Task: estimate the ML-HSE06 result for tetragonal ThRb2Cl6 [P4/mnc].
Answer: birefringence 0.018

Q: What does ML-r²SCAN, of the electrons alone, at long wavelengths give for In3Hg2SbSe4S [P-3]?
A: The birefringence is 0.195.

Task: estimate the ML-r²SCANh, of the electrons alone, at long wavelengths result for CaSrZr2O6 [P4/mmm].
Answer: birefringence 0.001

Task: estimate the ML-HSE06 result for monoclinic Cr3OF5 [C2/m].
Answer: birefringence 0.198

Task: estimate the ML-HSE06 result for triclinic Co2GaB3O9 [P-1].
Answer: birefringence 0.192

Q: What does ML-r²SCAN and r²SCAN+rVV10 give for orthorhombic Tl2Rb4Te5S10 [Cmcm]?
A: The birefringence is 0.425.

Task: estimate the ML-HSE06 result for triclinic Cr3NiO8 [P1].
Answer: birefringence 0.291

Q: What does ML-r²SCANh, of the electrons alone, at long wavelengths give for monoclinic Ag2YAcSe4 [C2/c]?
A: The birefringence is 0.126.